At the ML-r²SCAN level, MgNb8O14 in Pbam shows a distance to the next valence band of 0.002 eV.
According to ML-r2SCAN+rVV10, C15H19ClO3 in P-1 has a distance to the next valence band of 0.034 eV.
According to ML-r2SCAN+rVV10, NaAg2NbO4 in I41/amd has a distance to the next valence band of 0.158 eV.
At the ML-r²SCAN level, Ba2(BO3)F in P63/m shows a distance to the next valence band of 0.005 eV.
At the ML-r2SCAN+rVV10 level, Cs3NaAg2Sb2 in Pm shows a distance to the next valence band of 0.212 eV.
At the ML-r²SCAN level, CInNbO6 in P42nm shows a distance to the next valence band of 0.125 eV.
At the ML-r2SCAN+rVV10 level, AlTaBr8 in Cmcm shows a distance to the next valence band of 0.003 eV.
According to ML-r2SCAN+rVV10, C6H4Nb2O7 in P21 has a distance to the next valence band of 0.001 eV.
According to ML-r²SCAN, Ag2B4O7 in P-1 has a distance to the next valence band of 0.016 eV.
According to ML-r²SCAN, RbKLa2O4 in R-3 has a distance to the next valence band of 0.003 eV.
According to ML-r2SCAN+rVV10, Cs4Sn2S7 in C2/c has a distance to the next valence band of 0.001 eV.
According to ML-r²SCAN, CaLaAuO3 in Cmcm has a distance to the next valence band of 0.005 eV.
According to ML-r2SCAN+rVV10, C11H6ClO3As in P-1 has a distance to the next valence band of 0.014 eV.
According to ML-r2SCAN+rVV10, Si2H6YbF4N5 in Fdd2 has a distance to the next valence band of 0.005 eV.
At the ML-r2SCAN+rVV10 level, Rb2AgAsI6 in Fm-3m shows a distance to the next valence band of 0.554 eV.
At the ML-r²SCAN level, SbCuNiSe3 in P212121 shows a distance to the next valence band of 0.005 eV.